Surrogate-model predictions

Formula & Theory & Remark & Interfacial work of separation [J/m2] \\
\hline
tetragonal Ba$_{2}$CaWO$_{6}$(112) with a cubic PbF$_{2}$(110) overlayer & ML-r2SCAN+rVV10 & - & 1.3 \\
tetragonal PbBrF(001) with a tetragonal FePt(001) overlayer & ML-r2SCAN+rVV10 & this method failed a lab check: work of separation & 0.8 \\
orthorhombic Ca$_{2}$SiO$_{4}$(100) with an orthorhombic SrIn$_{2}$O$_{4}$(001) overlayer & ML-r2SCAN+rVV10 & - & 1.1 \\
cubic ZrN(100) with a cubic Ta(110) overlayer & ML-r2SCAN+rVV10 & - & 3.3 \\
cubic AlSb(110) with a tetragonal ZrO$_{2}$(100) overlayer & ML-r2SCAN+rVV10 & - & 1.2 \\
cubic Au(110) with an orthorhombic TaB(010) overlayer & ML-r2SCAN+rVV10 & - & 3.9 \\
orthorhombic Cu$_{3}$Al(100) with a cubic Ni(110) overlayer & ML-r2SCAN+rVV10 & - & 3.7 \\
Ni(001) in contact with CaO(110) & ML-r2SCAN+rVV10 & this method failed a lab check: a work of adhesion's change between two substrates & 1.9 \\